Neural-network predictions for possibly hypothetical materials (not simulated directly).

formula	space group	functional	R(450 nm) [%]
Pd3PtCu12	P4/mmm	ML-r2SCAN	56
La15Y10Ge10Bi2Sb3	P2_1	ML-r2SCAN	43
hafnium niobium nitride (Hf5NbN6)	C2/m	ML-r2SCAN	78
Ba3Y3Zn8 intermetallic	Immm	ML-r2SCAN	50
Ba5Si2As6	Pbam	ML-r2SCAN+rVV10	35
CaCo5In7 intermetallic	Imm2	ML-r2SCAN	54
SrSc4Pd5 intermetallic	P-1	ML-r2SCAN	32
La2SnBi6 intermetallic	C2/m	ML-r2SCAN+rVV10	61
Ni4CoSn	Pmc21	ML-r2SCAN	54
Sr2Ru2Cu	C2/c	ML-r2SCAN	51
Sc2InAl	Fm-3m	ML-r2SCAN	54
CuPtAsS2	Pm	ML-r2SCAN	40
cesium potassium cobalt antimonide (Cs7KCo16Sb16)	Imm2	ML-r2SCAN	37
Ce2Zn3Ge	Pmm2	ML-r2SCAN	44
palladium gallium silicide (Pd5GaSi)	P4/mmm	ML-r2SCAN	60
palladium titanium telluride (PdTi4Te8)	P3m1	ML-r2SCAN	40